Rough figures, taken from calculations and perturbed at random

compound  symmetry  system  functional  remark  result
zinc-blende ZnS  -  vacancy–silver complex (VS–AgZn)  approximate HSE06  -  binding energy (positive if they attract) (Ag_Zn(-1) + v_S(0) → Ag_Zn–v_S(-1)) 2.03 eV
diamond cubic Si  Fd-3m  C on Si's site next to Pt on Si's site  approximate HSE06  -  binding energy (positive if they attract) (Fermi level at the valence band's top) 0.24 eV
monoclinic HfO$_{2}$  -  sulfur–lutetium complex (SO–LuHf)  approximate HSE06  Lu_Hf–S_O(+7) may not be converged; S_O(+8) may not be converged; a level of Lu_Hf–S_O may be missing  binding energy (positive if they attract) (Fermi level at the host's own trapped hole's level) 1.12 eV
alpha-quartz GeO$_{2}$  -  phosphorus–hafnium complex (PGe–HfGe)  approximate HSE06  the host may rearrange around Hf_Ge–P_Ge(-1); the host may rearrange around P_Ge(-1)  binding energy (positive if they attract) (Hf_Ge(0) + P_Ge(-1) → Hf_Ge–P_Ge(-1)) 1.07 eV
zinc-blende Si$_{0.5}$Ge$_{0.5}$  -  hydrogen–antimony complex (H$_{i}$–Sb$_{Si}$), modeled as an ordered alloy  approximate HSE06  Sb_Si–H_i(0) can rearrange into a lower defect; Sb_Si–H_i can rearrange into a lower defect  binding energy (positive if they attract) (between neutral defects) 1.28 eV
wurtzite AlN  P63mc  Hf on Al's site next to Zr on Al's site  approximate HSE06  -  binding energy (positive if they attract) (Hf_Al(+1) + Zr_Al(0) → Hf_Al–Zr_Al(+1)) 0.55 eV
alpha-quartz SiO2  P3221  Sn on Si's site next to Zr on Si's site  approximate HSE06  -  binding energy (positive if they attract) (between neutral defects) -0.23 eV
4H-SiC  #186  scandium–arsenic complex (ScSi–AsSi)  approximate HSE06  -  binding energy (positive if they attract) (As_Si(+1) + Sc_Si(-1) → As_Si–Sc_Si(0)) 0.76 eV